{"formula": "hexagonal NbSe2 (0001)/fcc Ni (111) junction", "xc": "ML-r2SCAN+rVV10", "contact potential difference Φ(NbSe2) − Φ(Ni) [eV]": 0.75}
{"formula": "α2-Ti3Al (10-10)/bcc Mo (100) junction, coincidence cell 4", "xc": "ML-r2SCAN+rVV10", "contact potential difference Φ(Ti3Al) − Φ(Mo) [eV]": -0.23}
{"formula": "bcc Na (100)/trigonal PtSe2 (0001) junction", "xc": "ML-r2SCAN+rVV10", "contact potential difference Φ(Na) − Φ(PtSe2) [eV]": -2.32}
{"formula": "cubic ZrN (100)/cubic LaB6 (111) junction", "xc": "ML-r2SCAN+rVV10", "contact potential difference Φ(ZrN) − Φ(LaB6) [eV]": -1.82}
{"formula": "Pnma MoGe2(100) on Im-3m W(100)", "xc": "ML-r2SCAN+rVV10", "contact potential difference Φ(MoGe2) − Φ(W) [eV]": 0.49}
{"formula": "tetragonal CrO2 (110)/tetragonal Cr5B3 (101) junction", "xc": "ML-r2SCAN+rVV10", "contact potential difference Φ(CrO2) − Φ(Cr5B3) [eV]": 1.29}
{"formula": "hexagonal Zn (0001)/CsCl-type NdZn (110) junction", "xc": "ML-r2SCAN+rVV10", "contact potential difference Φ(Zn) − Φ(NdZn) [eV]": 1.00}
{"formula": "hexagonal Mg (0001)/orthorhombic TiSi (001) junction, coincidence cell 2", "xc": "ML-r2SCAN+rVV10", "contact potential difference Φ(Mg) − Φ(TiSi) [eV]": -0.13}
{"formula": "B2 ErMg (111)/hexagonal Fe (0001) junction", "xc": "ML-r2SCAN+rVV10", "contact potential difference Φ(ErMg) − Φ(Fe) [eV]": -1.78}
{"formula": "cubic HfRu (111)/cubic ScAs (100) junction", "xc": "ML-r2SCAN+rVV10", "contact potential difference Φ(HfRu) − Φ(ScAs) [eV]": -0.12}
{"formula": "Pm-3m PrCd(100) on P6/mmm HfB2(10-11)", "xc": "ML-r2SCAN+rVV10", "contact potential difference Φ(PrCd) − Φ(HfB2) [eV]": -1.51}
{"formula": "cubic LaSe (100)/orthorhombic TiSi (210) junction, coincidence cell 3", "xc": "ML-r2SCAN+rVV10", "contact potential difference Φ(LaSe) − Φ(TiSi) [eV]": -2.10}